Estimated by a model fitted to DFT

monoclinic HfO2, Mn_i defect directly beside substitutional F on the O site; ML-estimated HSE06 (remark: shallow levels aren't counted); transition level above valence band (+1/0) 4.05 eV
α-Al2O3, complex of substitutional Ag on the Al site and a single La atom replacing Al at nearest-neighbour separation; estimated HSE06 (remark: shallow levels aren't counted); location of ε(+2/+1) above the valence band edge 0.25 eV
3C-SiC in F-43m, S on Si's site next to interstitial vanadium (V, which isn't a vacancy); surrogate HSE06 hybrid DFT; binding energy (positive if they attract) (between neutral defects) 1.84 eV
α-GaN, interstitial Cu beside interstitial Cl; ML-predicted HSE06; binding energy (positive if they attract) (Fermi level at the valence band's top) -0.59 eV
baddeleyite (ZrO2), B_Zr-H_i complex; ML-HSE06 (remark: shallow levels aren't counted); transition level above valence band (+1/0) 0.72 eV